the lead cobalt fluoride PbCo2F6 (space group P-31m, trigonal) was studied in ML-r2SCAN+U, where its ω_max equals 476 cm^-1. Within ML-r2SCAN+U, the calcium nickel tantalum oxide Ca3NiTa2O9 (space group P-3m1, trigonal) is found to have an ω_max of 895 cm^-1. Within ML-r2SCAN, Sr5Mo3O13 (space group P63/m) is found to have an ω_max of 869 cm^-1. Within ML-r2SCAN+U, SrW3O6(SO4)2 (space group P21/m, monoclinic) is found to have an ω_max of 1214 cm^-1.